Every entry in this file is a machine-learned estimate of what the listed functional would return, not a calculated or measured result. Some random noise has been added.

In the ML-estimated r2SCAN+rVV10 description of a layer of Pt(111) on a substrate of IrO2(110) (rutile structure) with F at 3.8 atoms per nm² sandwiched between them (remark: this method has passed no lab check, and failed one on pairs that react), the relaxed work of separation is about 1.4 J/m2.
Question: For the Al(111)/HfSi2(101) (C49 structure) stack with an amount of H equivalent to 0.20 ML between the layers (remark: this method has passed no lab check, and failed one on pairs that react), what is the relaxed work of separation (impurity left on the energetically preferred surface) in ML-estimated r2SCAN+rVV10? Answer: 1.96 J/m².
What does ML-estimated r2SCAN+rVV10 give for the work of separation after relaxation of the K(110)/rock salt-type MgO(110) interface with an amount of B equivalent to 2.67 ML (remark: this method failed a lab check: a work of adhesion's change between two substrates)? 1.3 J/m².
Note that the ML-estimated r2SCAN film-substrate work of separation (including relaxation, with the impurity remaining on the surface where it is more stable) for a film of Zn(0001) on V-ended V3Si(111) (A15 structure) with 4.0 atoms of O per square nanometre at the interface (remark: not checked against measurements) is 1.78 J/m2.
Turning to Pt(001) bonded to rutile-type RuO2(100) with Cl at a coverage of 1 ML in between (remark: not checked against measurements), the ML-estimated r2SCAN relaxed separation work amounts to 0.9 J/m².
Result for Pt(001) bonded to delafossite-type PtCoO2(11-20) with O at a coverage of 1/4 ML in between (remark: not checked against measurements), ML-estimated r2SCAN level, work of separation (relaxed separated slabs minus the joined interface, per unit area, with the impurity on its preferred side): 1.84 J/m².
Next is Cd(0001) on Al-ended aluminium diboride-type AlB2(0001) with 12.9 atoms of S per square nanometre between them (remark: not checked against measurements), where ML-estimated r2SCAN puts the impurity-modified work of separation at about 0.6 J/m².
Going by ML-estimated r2SCAN, the relaxed adhesion energy (work per area to split the interface, minimized over which surface keeps the impurity) for the Co(0001)/SiO2(101) (α-cristobalite structure) interface with a sheet density of 4.9e14 Cr atoms per cm² (remark: not checked against measurements) should be 0.7 J/m².
If ML-estimated r2SCAN is used for the CuZn(110)-on-GaN(10-10) (wurtzite structure) interface carrying 3.0e14 atoms/cm² of Cl (remark: not checked against measurements), the resulting work of separation (relaxed separated slabs minus the joined interface, per unit area, with the impurity on its preferred side) is 1.0 J/m².
The value we adopt for the ML-estimated r2SCAN+rVV10 relaxed interfacial work of separation of the NiAl(110)/TiB(101) (FeB structure) interface after the addition of an amount of N equivalent to 2/3 ML (remark: this method has passed no lab check, and failed one on pairs that react) is 2.62 J/m².
For Fe(110) on MnP-type NiGe(011) with Cl at 4.7 atoms per nm² between them (remark: not checked against measurements), we find the ML-estimated r2SCAN relaxed separation work (lower of the values for leaving the impurity on the film or on the substrate) to be about 0.60 J/m².
The ML-estimated r2SCAN+rVV10 data give the interfacial work of separation for the Na(110)/SrF2(111) (fluorite structure) boundary decorated with 9.7e14 atoms/cm² of P (remark: this method failed a lab check: a work of adhesion's change between two substrates) as 0.3 J/m².
The ML-estimated r2SCAN prediction for the relaxed work of separation of a film of V(110) on V-ended 211 MAX-type V2AlC(0001) with N impurities at 7.8e14 cm⁻² at the interface (remark: not checked against measurements) is about 5.4 J/m².
Within ML-estimated r2SCAN+rVV10, the impurity-modified work of separation for an overlayer of Al(111) on TiSi2(010) (C49 structure) with Cl at a dose of 4.8e14 cm^-2 at the buried interface (remark: this method has passed no lab check, and failed one on pairs that react) comes to about 0.82 J/m2.
For a layer of Fe(110) on a substrate of delafossite-type PtCoO2(11-20) with B at a dose of 1.3e15 cm^-2 sandwiched between them (remark: this method has passed no lab check, and failed one on pairs that react), we find the ML-estimated r2SCAN+rVV10 relaxed work of separation (impurity left on the energetically preferred surface) to be 3.7 J/m2.
Note on the Sb(0001)/Ti-ended 211 MAX-type Ti2SnC(0001) boundary decorated with 5.8e14 atoms/cm² of F (remark: not checked against measurements): relaxed separation work with ML-estimated r2SCAN is 0.9 J/m2.
Estimated separation energy per unit area (after relaxation, impurity kept on the side that minimizes the energy) for a film of Sb(0001) on anti-CdI2-type Ta2C(01-11) with 1.75 ML of Zr at the interface (remark: not checked against measurements) (ML-estimated r2SCAN): 2.6 J/m2.
